Estimates, from a fitted model

Columns: ML-estimated thermal conductivity λ [W/(m K)]; ML-estimated Young's modulus E [GPa]; ML-estimated formation enthalpy [eV/atom]; ML-estimated Debye temperature Θ_D [K]; ML-estimated volume per atom [Å³/atom]
Cl2IrO 4.15, 49, -0.63, 180, 19.1
Cd2Sn2PSb3 1.79, 53, -0.09, 200, 31
Er2C2O7 2.35, 140, -2.77, 440, 11.4
ZrAu0.9Mg0.1 13.1, 120, -0.57, 230, 19.6
zinc magnesium telluride (Zn0.82Mg0.18Te) (F-43m) 4.24, 54, -0.68, 210, 29
I4/mcm BPdS4Tl 1.85, 31, -0.42, 180, 22
B2Br8Cd 0.71, 15, -0.76, 120, 30
cesium copper telluride (CsCu2Te2) 6.1, 34, -0.53, 160, 28
zirconium platinum antimonide (ZrPtSb) 5.0, 120, -0.96, 240, 19.4
barium cadmium lanthanum oxide (Ba5Cd4La8O21) 1.55, 120, -3.02, 330, 16.9
SrBiPbO3F 1.13, 56, -2.09, 210, 18.1
bismuth nickel selenide (BiNiSe2) 2.80, 67, -0.35, 200, 22
I-42m Ag2HgS4Si 0.427, 48, -0.42, 210, 22
Ga2Ir2O11Rb2Tm2 2.39, 130, -2.20, 330, 13.4
gallium tantalum titanium sulfide (GaTa0.2Ti3.8S8) 1.54, 100, -1.41, 380, 18.7
thallium lanthanum sulfide (TlLaS2) 1.22, 55, -1.71, 200, 28
P6_3mc MgTe0.8Se0.2 3.53, 35, -1.15, 210, 31
P-3m1 Cl3Cs3I6La2 0.444, 18, -2.04, 120, 43
AsO4Sc 9.3, 200, -2.58, 580, 11.3
barium praseodymium selenide (BaPr2Se4) 1.05, 71, -2.25, 220, 29
Eu3Ir2O7 4.72, 160, -2.36, 330, 12.8
CeGeSbSe2 1.00, 59, -1.08, 210, 27
Tm2Yb2B2Si5.7Ge0.3O21 4.27, 200, -3.34, 540, 11.6
Cs3Ir2O19S3Yb3 2.58, 72, -2.22, 260, 15.4